compound, symmetry, case, functional, remark, result
KC2AsO4N4H6, "Fdd2, #43", -, ML-r2SCAN, -, ε_∞ (r2SCAN) 2.5
TiPtSn, "F-43m, #216", H_i, "an ML model of the study of a defect (r2SCAN+rVV10, against HSE06's band edges)", further charges may be stable, "defect formation energy (DFE) with E_F at the center of the band gap, under defect-favoring growth conditions 1.6 eV"
Ba3PbWCl10, "Pm, #6", -, ML-r2SCAN+rVV10, -, electron effective mass m* 4 mₑ
LiCoVO4, "C2/c, #15", -, ML-r2SCAN+U and HSE06, -, static relative permittivity 10